Estimates for ideal, clean interfaces

We ran ML-r2SCAN+rVV10 on a film of hexagonal magnesium(0001) on tetragonal Ti5Si4(001) and found that its work per unit area to separate the interface into two free surfaces is 1.98 J/m2. We ran ML-r2SCAN+rVV10 on a film of cubic titanium carbide (100) on cubic thallium bromide (110) (remark: this method failed a lab check: work of separation) and found that its work per unit area to separate the interface into two free surfaces is 0.51 J/m2. We ran ML-r2SCAN+rVV10 on a film of cubic rhodium(100) on cubic lithium bromide (100) (remark: this method failed a lab check: work of separation) and found that its work per unit area to separate the interface into two free surfaces is 0.83 J/m2. We ran ML-r2SCAN+rVV10 on a film of cubic germanium(100) on tetragonal AlInAs2(001) [zincblende (100)] and found that its work per unit area to separate the interface into two free surfaces is 0.98 J/m2. When a film of cubic YNi2(100) on cubic lanthanum monotelluride (100) is calculated with ML-r2SCAN+rVV10, the work per unit area to separate the interface into two free surfaces is 1.68 J/m2. When a film of orthorhombic ruthenium diantimonide (010) on cubic magnesium orthogermanate (111) is calculated with ML-r2SCAN+rVV10, the work per unit area to separate the interface into two free surfaces is 1.76 J/m2. We ran ML-r2SCAN+rVV10 on a film of cubic TaIr3(100) on tetragonal lanthanum copper oxyselenide (101) (remark: this method failed a lab check: work of separation) and found that its work per unit area to separate the interface into two free surfaces is 2.48 J/m2. We ran ML-r2SCAN+rVV10 on a film of cubic SrHg(100) on rhombohedral aluminum fluoride (11-20) (remark: this method failed a lab check: work of separation) and found that its work per unit area to separate the interface into two free surfaces is 0.99 J/m2.